Machine-learning estimates, not calculations

estimated r2SCAN+rVV10 predicts that the BeO (11−20)/CuPd (110) interface (remark: this method failed a lab check: a work of adhesion's change between two substrates) has a work of separation of 0.88 J/m². estimated r2SCAN+rVV10 gives P63/mmc Zn(10-10) on I4/mmm Sr2TiO4(001) (remark: this method failed a lab check: work of separation) a work of separation of 0.77 J/m².